Approximate values: calculated results with some random noise added.

Based on approximate r2SCAN with HSE06 band edges, the n-SBH for Si(110) with a VSi₂ overlayer, with interfacial In (remark: this method failed its lab check) is estimated at 1.0 eV.
Question: For bromine hopping between interstitial positions in germanium oxide (P3₁21, No. 152, α-quartz, +1 charge state), what is the energy barrier for migration along [0 0 1] in approximate DFT-HSE06? Answer: about 1.2 eV.
Approximate r2SCAN+rVV10 with HSE06 band edges | monolayer CaI₂ stacked on monolayer MoTeSe | ΔEc (top layer relative to the bottom layer) | 1.67 eV
For the electron barrier height shift of the Sn_Si impurity at film site 10 in wide sample 10 of the Si/a-Ti₀.₅₀Si₀.₅₀ interface (local coordination 4 Ti + 3 Si), approximate HSE06 + SOC (Ansatz) yields 0.07 eV.
We consider Mg_{Hf}-La_{Hf} in hafnium zirconate (Pc, No. 7, ordered alloy) (remark: the host may rearrange around Mg_Hf(0)), for which the approximate DFT-HSE06 association energy (neutral pair from neutral constituents, energy released on pairing) is about 1.28 eV.
The predicted ΔEv (film relative to the substrate) for the GeSe(100)/K₃Sb(0001) heterojunction, using approximate r2SCAN+rVV10 with HSE06 band edges, is -0.69 eV.
Using approximate DFT-r2SCAN, we find that the diffusion barrier in the (0 0 1) plane (upper limit) for silver hopping between interstitial positions in indium gallium zinc oxide (P2/m, No. 10, ordered crystalline, +1 charge state) is about 0.1 eV.
